Task: estimate the ML-PBEsol result for orthorhombic AlTaB3(111) surface (Cmcm).
Answer: work function Φ 4.32 eV

Q: What does ML-r²SCAN, quasi-harmonic to first order give for orthorhombic CoReSm (Cmcm)?
A: The direction-averaged linear expansion coefficient α_L(300 K) computed with the r2SCAN functional is 8.4 10⁻⁶/K.

Task: estimate the ML-r2SCAN result for the (11-3) surface of Lu2O2(SeO3) (P21/c).
Answer: IP 6.42 eV

Task: estimate the ML-r²SCAN+rVV10 result for triclinic HfPdBi2Se6(10-2) surface (P1).
Answer: E_surf 0.43 J/m^2

Task: estimate the ML-PBEsol result for hexagonal SnNi(30-32) surface (P-62m).
Answer: E_surf 1.35 J/m^2

Task: estimate the ML-r²SCAN+rVV10 result for hexagonal BiK2Na4As (P-6m2).
Answer: CBM effective mass 0.105 m_0

Task: estimate the ML-r²SCAN+U+rVV10 result for hexagonal cesium cadmium trichloride (P6_3/mmc).
Answer: m_h* 2.51 m_0

Q: What does ML-r2SCAN give for Zn4GaAl5 (C2/m)?
A: The shear modulus is 25.8 GPa.

Task: estimate the ML-r2SCAN result for hexagonal PtMg3Y3Si2 (P-62m).
Answer: ω_p 2.48 eV

Task: estimate the ML-r²SCAN, quasi-harmonic to first order result for trigonal Ga4Ti8C3N (P-3m1).
Answer: direction-averaged linear expansion coefficient α_L(300 K) computed with the r2SCAN functional 7.8 10⁻⁶/K

Task: estimate the ML-r2SCAN result for tetragonal GaCd2AgS4(001) surface (I-42m).
Answer: IP 5.60 eV

Q: What does ML-r2SCAN give for orthorhombic CuAu6Y (Amm2)?
A: The estimated energy band gap is 0.00 eV.

Task: estimate the ML-r²SCAN+rVV10 result for a-Al2O3–HfO2–SiO2–Y2O3 (21.3 mol% Al2O3, 36.1 mol% HfO2, 34.8 mol% SiO2, 7.7 mol% Y2O3) (remark: a learned potential made the glass).
Answer: Young's modulus 116 GPa

Q: What does ML-r2SCAN give for tetragonal AlZnCu2 (P4/mmm)?
A: The shear modulus is 55 GPa.

Task: estimate the ML-r2SCAN result for cubic IrTiCa2O6 (Fm-3m).
Answer: ω_p 2.37 eV

Q: What does ML-r²SCAN+rVV10 give for scandium trialuminide (111) on a N-ended Ti3AlN(001) (antiperovskite type) substrate (remark: this method failed a lab check)?
A: The W_sep is 2.35 J/m^2.

Q: What does ML-r2SCAN give for orthorhombic Fe2In6CaAsN3(012) surface (Pmmm)?
A: The work function Φ is 3.98 eV.

Task: estimate the ML-r²SCAN+U result for trigonal MoP2O8 (P-3m1) (for T = 300 K).
Answer: κ_lat without phonon-isotope scattering 5.1 W/m·K

Task: estimate the ML-r2SCAN result for rhombohedral ZnHo4(0001) surface (R-3).
Answer: work function Φ 3.29 eV

Task: estimate the ML model of a learned potential result for a-Se47Ge35Sb9Te9.
Answer: mass density ρ_m 4.79 g/cm^3

Q: What does ML-r2SCAN give for a-Al2O3–Sc2O3–GeO2 (61.9 mol% Al2O3, 28.6 mol% Sc2O3, 9.5 mol% GeO2) (remark: a learned potential made the glass)?
A: The formation energy per atom is -3.23 eV per atom.

Task: estimate the ML-r2SCAN result for tetragonal GaInZn3O6(110) surface (P4/mnc).
Answer: E_surf 1.00 J/m^2

Task: estimate the ML-r²SCAN+rVV10 with HSE06 band edges result for trigonal silicon nitride (10-10) with a trigonal CaZn2P2(10-11) overlayer.
Answer: valence-band offset (CaZn2P2 minus Si3N4) 1.93 eV

Q: What does ML-r2SCAN give for KBeAcF6 (P21/m) (remark: without LO-TO splitting)?
A: The top zone-centre optical mode is 838 1/cm.

Q: What does ML-r²SCAN with HSE06's shift give for a-HfO2–ZrO2–Al2O3 (46.5 mol% HfO2, 37.2 mol% ZrO2, 16.3 mol% Al2O3) (remark: a learned potential made the glass; this method failed a lab check)?
A: The estimated optical band gap E_g from the Tauc plot is 5.36 eV.

Q: What does ML-r2SCAN give for the (20-21) surface of ThAl2 (P6/mmm)?
A: The work function Φ is 3.79 eV.

Task: estimate the ML-r²SCAN+rVV10 result for a neutral Se monovacancy (VSe) in rhombohedral As2S2Se (R-3m) (Se-rich limit).
Answer: formation enthalpy 1.50 eV

Q: What does ML-r2SCAN give for amorphous In28Mg25Zn24Al23 oxide (remark: a learned potential made the glass)?
A: The static k value is 11.9.

Task: estimate the ML-r2SCAN result for an amorphous SiO2/HfO2 gate stack with 75% Nb–25% Sc oxide dipole layer (remark: a learned potential made the glass; this method failed a lab check; the HfO2 is largely crystalline).
Answer: V_t shift -0.144 V

Q: What does ML-r²SCAN+rVV10 with HSE06 band edges give for Ti(0001) on AlPO4(10−12) (berlinite structure)?
A: The n-SBH is 2.63 eV.

Q: What does ML-r2SCAN give for orthorhombic Zn2Ag3Ca (Cmcm)?
A: The ω_p is 4.90 eV.

Q: What does ML-r²SCAN+U and HSE06 give for rhombohedral MoCuZn2O6 (R3)?
A: The electronic part of the relative permittivity (ε_el) is 5.28.